Machine-learning estimates, not calculations

Fm-3m Co(111) on R-3m KLaS2(0001); surrogate r2SCAN+rVV10 (remark: this method failed a lab check: work of separation); work of separation (WoS): 0.4 J m-2
tetragonal Ca4Sb2O(001) on top of cubic RuGe(110); surrogate r2SCAN+rVV10; work of separation (WoS): 1.23 J m-2
AgMg(110)–Mo-terminated Mo3Si(110) (A15 structure) interface; surrogate r2SCAN+rVV10 (remark: this method has passed no lab check, and failed one on pairs that react); interfacial cleavage energy: 2.73 J m-2
cubic Ag(111) on top of cubic InP(111)A; surrogate r2SCAN+rVV10 (remark: this method failed a lab check: work of separation); work of separation (WoS): 1.18 J m-2
R-3m Sr2NI(0001) on I4/mmm Pr2O2Te(101); surrogate r2SCAN+rVV10; work of separation (WoS): 0.25 J m-2
Pmmn Cu3Sn(021) on Im-3m Nb(110); surrogate r2SCAN+rVV10; work of separation (WoS): 3.36 J m-2
Pm-3m TiRe(100) on Pm-3m ZrRu(100); surrogate r2SCAN+rVV10; work of separation (WoS): 5.7 J m-2
cubic YSb(100) on top of cubic Co2MnAl(100); surrogate r2SCAN+rVV10; work of separation (WoS): 2.25 J m-2